1. Fm-3m NaCl(100) on Fm-3m HgF2(111): ML-r²SCAN+rVV10 interfacial dipole -0.63 eV
2. GaCr3Se5 [C2/m, #12]: ML-DFT-r2SCAN bulk modulus B 46 GPa
3. CaY2Ni [Cmcm, #63]: ML-DFT-r2SCAN relative change in magnetic moment per unit volumetric strain, (dM/M)/(dV/V) 0.44
4. Rb2ScIO6 [Fm-3m, #225]: ML-r²SCAN shifted to the HSE06 gap optical absorption coefficient for vertical transitions at a wavelength of 589 nm 0.0 per μm
5. Ca2Co [I4/mcm, #140]: ML-DFT-r2SCAN free-carrier plasma energy without interband screening 2.20 eV
6. VCu3SiSb2Te2S7 [Pmmn, #59]: ML-DFT-r2SCAN lattice vibrational free energy at 600 K -147 meV/atom
7. Sr3LuTe4 [Cmmm, #65]: ML-r²SCAN+rVV10 transverse sound velocity 2.15 km s⁻¹
8. Ni2Si(001) deposited on GdVO4(100): ML-r²SCAN+rVV10 with HSE06 band edges (remark: this method failed a lab check; 4f levels left out) p-type Schottky barrier 4.02 eV
9. Sc2Ni3Ag3 [Pmmm]: ML-DFT-r2SCAN 13 component of the elastic stiffness tensor in Voigt notation 103 GPa
10. FrKPbF6 [P312, #149]: ML-DFT-r2SCAN r2SCAN band gap without spin-orbit coupling 4.36 eV
11. YAg5Ti7 [Imm2, #44]: ML-DFT-r2SCAN ε_2^inter(0.5 eV) 73
12. C7H14F3O3STe2 [P-1]: ML-r²SCAN+rVV10 predicted E_g^dir (with SOC) 1.25 eV